# Approximate values from a learned model for known or invented materials (not calculations)

At the ML-r²SCAN level, the TlYC8O8 (100) surface in P4/mcc shows a surface energy of 0.31 J/m².
According to an ML model of a dielectric-dependent hybrid + SOC, Ba0.5Sr0.5HfO3/PbZr0.25Ge0.75O3 on PrScO3(001) (remark: this method failed a lab check) has an electron barrier from the first layer into the second of -1.83 eV.